# Surrogate-model predictions

C18H14BrPO4 [I4/m]
functional: ML-r2SCAN+rVV10
effective mass (holes): 9.6 mₑ

lithium metaniobate [I4̄3m, no. 217]
functional: ML-r2SCAN
effective mass (holes): 3.5 mₑ

CuFeF4 [P-42c]
functional: ML-r2SCAN+U+rVV10
effective mass (holes): 13.3 mₑ

C₈H₁₁N₅ [Cm, no. 8]
functional: ML-r2SCAN+rVV10
effective mass (holes): 6.7 mₑ

Sr₂AgF₇ [I4/mcm, no. 140]
functional: ML-r2SCAN
effective mass (holes): 6.8 mₑ

Ca10Si3O12(SO4)3F2 [P-6]
functional: ML-r2SCAN
effective mass (holes): 16.6 mₑ

CuZn₃Sn₄O₁₂ [Im3̄, no. 204]
functional: ML-r2SCAN
effective mass (holes): 7.0 mₑ

AgBePO₄ [P1̄, no. 2]
functional: ML-r2SCAN
effective mass (holes): 4.9 mₑ

SnB₁₂H₁₂ [C2/c, no. 15]
functional: ML-r2SCAN
effective mass (holes): 3.11 mₑ

Rb₈Sn₃Ge₉P₁₂ [P1̄, no. 2]
functional: ML-r2SCAN+rVV10
effective mass (holes): 2.64 mₑ

CaEuB₃O₇ [Cmme, no. 67]
functional: ML-r2SCAN
effective mass (holes): 4.6 mₑ

Mg₂₆HgS₂₇ [C2/c, no. 15]
functional: ML-r2SCAN, averaged at 300 K, over all directions
mean hole effective mass m_h*: 1.46 mₑ

K2ScCrS4 [P2/m]
functional: ML-r2SCAN
effective mass (holes): 1.15 mₑ

TlScP₂Se₇ [C2, no. 5]
functional: ML-r2SCAN+rVV10
effective mass (holes): 1.39 mₑ

ordered GeTe₀.₅S₀.₅ [R3m, no. 160]
functional: ML-r2SCAN+rVV10
effective mass (holes): 0.37 mₑ

RbScIn₁₄Se₇S₉ [P2, no. 3], carriers: holes
functional: ML-HSE06 with spin-orbit coupling where it matters, averaged at 300 K, over all directions
average hole effective mass (HSE06): 1.58 mₑ

Li3UPu2Te6 [C2/m]
functional: ML-r2SCAN+rVV10
effective mass (holes): 1.89 mₑ

Ce2HfO6 [P4/nmm]
functional: ML-r2SCAN
effective mass (holes): 1.69 mₑ

MgV₂H₈F₄ [F4̄3m, no. 216]
functional: ML-r2SCAN+U
effective mass (holes): 14.1 mₑ

Ag₉Si₂O₈(TaO₃) [P1, no. 1]
functional: ML-r2SCAN
effective mass (holes): 3.8 mₑ

KGdZnTe₃ [Cmcm, no. 63]
functional: ML-r2SCAN+rVV10
effective mass (holes): 0.51 mₑ

K2ZrGe2O6 [C2/m]
functional: ML-r2SCAN+U
effective mass (holes): 1.29 mₑ

(NH₄)₂PtBr₆ [P2₁/c, no. 14]
functional: ML-r2SCAN+rVV10
effective mass (holes): 2.78 mₑ

Ba₃ScInSb₄ [Cc, no. 9]
functional: ML-r2SCAN
effective mass (holes): 0.74 mₑ

AlAsS3 [Pnma]
functional: ML-r2SCAN+rVV10
effective mass (holes): 1.22 mₑ

RbK2Cd2Cl7 [I4/mmm]
functional: ML-r2SCAN+rVV10
effective mass (holes): 1.83 mₑ

CaDy₂O₄ [Pnma, no. 62]
functional: ML-r2SCAN
effective mass (holes): 2.68 mₑ

KSb2Se4 [P-1]
functional: ML-r2SCAN+rVV10
effective mass (holes): 0.91 mₑ

C₆H₂₀CuN₄O₆ [P1̄, no. 2]
functional: ML-r2SCAN+rVV10
effective mass (holes): 25.5 mₑ

Rb₂Ca₅MnPb₂S₉ [F222, no. 22]
functional: ML-r2SCAN+rVV10
effective mass (holes): 1.58 mₑ

Np₆Tl₇InSe₂S₈O₂₁ [P1̄, no. 2]
functional: ML-r2SCAN
effective mass (holes): 13.1 mₑ

Ba₂Ti₃Te₈ [C2/m, no. 12]
functional: ML-r2SCAN+rVV10
effective mass (holes): 0.66 mₑ